Estimates from a network trained on simulations for real and hypothetical materials (not first-principles results).

ML-r2SCAN run on La4In2IrCN8 [Cmmm] finished: absolute DOS spin polarization at EF = 12 %
ML-r2SCAN run on Sr9Ga8Ir3 [Pnc2, no. 30] finished: absolute DOS spin polarization at EF = 3 %
ML-r2SCAN run on MnCr2InRh8 [I4/mmm, no. 139] finished: absolute DOS spin polarization at EF = 0 %
ML-r2SCAN run on Ni6Pt5 [P1, no. 1] finished: absolute DOS spin polarization at EF = 61 %
ML-r2SCAN+rVV10 run on BiSb3Ru4S2 [C222] finished: absolute DOS spin polarization at EF = 3 %
ML-r2SCAN run on CaMn3ZnCu3S8 [P63/mmc] finished: absolute DOS spin polarization at EF = 4 %
ML-r2SCAN run on Mg21Al3Cr6Sn5Sb3 [I4mm, no. 107] finished: absolute DOS spin polarization at EF = 1 %
ML-r2SCAN run on La2MnNiN4 [C2/m] finished: absolute DOS spin polarization at EF = 0 %